# Approximate values from a learned model (not simulated directly)

When a-InSnHfOx (In:Sn:Hf = 77:17:6) is calculated with ML-r2SCAN+rVV10 (remark: a learned potential made the glass), the formation energy is -1.91 eV per atom.
When Fe(110) on CaSnO3(001) (orthorhombic perovskite structure) is calculated with ML-r2SCAN+rVV10 with HSE06 band edges, the Schottky barrier to the conduction band is 0.33 eV.
When monoclinic Mg₈Pd₂Zn (1 1 2) (#8) is calculated with ML-r²SCAN, the vacuum work function is 3.83 eV.
We ran ML-HSE on orthorhombic K₃PaSe₄ (#65) and found that its estimated band gap is 2.19 eV.
We ran ML-r2SCAN+rVV10 on a-TaYOx (Ta:Y = 88:12) (remark: a learned potential made the glass) and found that its Young's modulus (Y) is 92 GPa.
When orthorhombic PtGaSe (#29) is calculated with ML-HSE, the estimated band gap is 0.00 eV.
We ran ML-r²SCAN on monoclinic TlCuO (#12) and found that its compression modulus is 17.9 GPa.
When Mo₃Ge(110) (Pm3̄n) grown on BeO(101̄0) (P6₃mc) is calculated with ML-r2SCAN+rVV10 (remark: this method failed a lab check), the work of separation is 1.50 J m-2.
We ran ML-r²SCAN on orthorhombic Sc₆OCr₂ (1 1 0) (#58) and found that its surface energy per unit area is 1.40 J m-2.
When tetragonal LaTiIr₂Al (1 1 4) (#119) is calculated with ML-r²SCAN, the vacuum work function is 3.54 eV.
When triclinic Li₂SnTiO₆ (#2) is calculated with ML-HSE, the estimated band gap is 4.20 eV.
We ran ML-r2SCAN+rVV10 on triclinic Al₂Hg₂Te₂AsCl₄ (#2) and found that its ΔEf is -1.03 eV per atom.
When a-Al–As–Se (47 at.% Al, 24 at.% As and 29 at.% Se) is calculated with ML-r2SCAN+rVV10 (remark: a learned potential made the glass), the gravimetric density is 3.92 g/cm3.
When SiSb2Se3S2 (Amm2) is calculated with ML-r2SCAN and r2SCAN+rVV10, the electronic dielectric constant is 8.9.
We ran ML-r2SCAN with HSE06 band edges on Sn substituting for Sb (Sn_Sb) in cubic YNiSb (#216) (remark: further charges may be stable) and found that its (0/-1) level relative to the valence band maximum is 0.02 eV.
When the SrO(100) (Fm3̄m)/InF₃(101̄4) (R3̄c) interface is calculated with ML-r2SCAN+rVV10 with HSE06 band edges, the valence band offset Ev(SrO) − Ev(InF₃) is 4.17 eV.